Crystal	Functional	Dipole potential step across the interface [eV]
orthorhombic arsenic pentoxide (110)/cubic silicon (111)	ML-r2SCAN+rVV10	1.25